A fitted model's guesses for possibly hypothetical materials (not simulated directly)

La4Sb2AsTe in P2/m, No. 10; ML-r2SCAN+rVV10; bare plasma frequency ωpl 3.2 eV
amorphous As49Te23B17Sb11; ML-r2SCAN+rVV10 (remark: a learned potential made the glass); gravimetric density 5.1 g/cm³
MgHf2O5 in Cmcm, No. 63, Li_Mg, optimal growth conditions for forming the defect; ML-r2SCAN with HSE06 band edges (remark: further charges may be stable); formation energy (EF = Eg/2) -0.1 eV
Re2WIr in P-6m2; ML-DFT (r2SCAN); modulus of rigidity 183 GPa
Sr3Ag2Al7 in R-3m; ML-DFT (r2SCAN); bulk modulus K 61 GPa
amorphous Ge48Ta37Al15 oxide; ML-r2SCAN+rVV10 (remark: a learned potential made the glass); Young's modulus (Y) 71 GPa
TiAl(101) on a CaF2(110) substrate; ML-r2SCAN+rVV10 with HSE06 band edges; n-type barrier height 3.0 eV
monolayer HfS2 on Cu3Au(111); ML-r2SCAN+rVV10 with HSE06 band edges (remark: this method failed a lab check); n-type barrier height 0.3 eV